C6H6Br2N2O (P-1) | ML-r2SCAN+rVV10 | mean electron effective mass 4.7 m_e
LiLa2O6As (C2) | ML-DFT-r2SCAN | mean electron effective mass 0.66 m_e